Predictions of a model fitted to DFT for possibly hypothetical materials.

When a Sm dopant on a Sr site in monoclinic BaSr5S6 (No. 12) is calculated with ML-HSE (remark: further charges may be stable; 4f levels left out), the (+/0) defect level above the top of the valence band is 3.31 eV.

We ran ML-HSE06+SOC on GaAs/In0.75Ga0.25As0.3125P0.6875, pseudomorphic on GaAs(001) (remark: this method failed a lab check) and found that its conduction band offset ΔEc (positive if lower in GaAs) is -0.20 eV.

We ran ML-HSE on tetragonal CsFeO2 (No. 136) and found that its ε∞ is 3.54.

We ran ML-r²SCAN on rhombohedral MoP2 (No. 166) and found that its resistivity ρ at 300 K is 37.5 micro-ohm cm.

We ran ML-r²SCAN on Co4NiB (Cmcm) and found that its incompressibility is 218 GPa.

When tetragonal TaPd3H (No. 107) is calculated with ML-r²SCAN, the incompressibility is 209 GPa.

When Rb14Te5Au5O4 (P1) is calculated with ML-r²SCANh, the εs is 8.2.

We ran ML-r²SCAN on Ca3B2S6 (C2/c) (remark: without LO-TO splitting) and found that its ω_max(Γ) is 878 cm-1.

We ran ML-r²SCAN on trigonal Ga3MnFe4 (No. 147) and found that its formation energy from the elements is -0.04 eV atom⁻¹.

We ran ML-r²SCAN on the (001) surface of Cs5Zn6Te7Se2 (I4/m) (from the bulk band edges) and found that its IP is 3.31 eV.

We ran ML-r²SCAN on monoclinic RuSF (No. 14) and found that its plasma frequency is 1.60 eV.

We ran ML-r²SCAN on Ba3Sr4Ca2Y3In12 (P-6m2) and found that its modulus of rigidity is 21.1 GPa.

We ran ML-r²SCAN+rVV10 on two-layer CrAsS4 (remark: this method failed a lab check) and found that its energy per unit area required to separate the layers is 0.263 J/m^2.

When amorphous Sb10As15P5Se70 is calculated with ML-r²SCAN+rVV10 (remark: a learned potential made the glass), the elastic modulus is 15.4 GPa.

We ran ML-r²SCAN+rVV10 on two-layer GeO (remark: this method failed a lab check) and found that its energy per unit area required to separate the layers is 0.439 J/m^2.

We ran ML-r²SCAN+rVV10 on a-Se-Ag (14 at.% Ag, balance Se) (remark: a learned potential made the glass) and found that its ΔE_form is 0.09 eV atom⁻¹.

We ran ML-r²SCAN on orthorhombic Sc4O3 (No. 65) and found that its modulus of rigidity is 86 GPa.

We ran ML-r²SCAN+rVV10 with HSE06 band edges on CaMoO4 (112) covered by Cu (001) and found that its Schottky barrier Φn is 0.63 eV.

When Rh(111) on Y2O3(110) (bixbyite structure) is calculated with ML-r²SCAN+rVV10 with HSE06 band edges, the Schottky barrier Φn is 2.73 eV.

We ran an ML model of the study of adsorption in HSE06+D4 (starting from r²SCAN+rVV10's structures) on an orthorhombic Fe5AlB4(114) slab (No. 47) and found that its ΔE_ads(COOH) at the HSE06-D4 level is -1.67 eV.

We ran an ML model of the study of a defect (r²SCAN+rVV10, against HSE06's band edges) on interstitial H in InAs (F-43m) (remark: further charges may be stable) and found that its defect formation energy E_f (EF at midgap, most favorable chemical potentials) is 1.42 eV.

When a-Se-Si-Ge-As (17 at.% Si, 10 at.% Ge and 6 at.% As, balance Se) is calculated with ML-r²SCAN+D3 (remark: a learned potential made the glass), the energy of formation per atom is -0.26 eV atom⁻¹.

When triclinic Sr4Hf3SnO12 (No. 2) is calculated with ML-r²SCAN, the incompressibility is 170 GPa.

We ran ML-r²SCAN+rVV10 on MgWO4 (−111) covered by CuPd (110) (remark: this method failed a lab check) and found that its reversible work per unit area to separate the interface into two free surfaces is 0.87 J/m^2.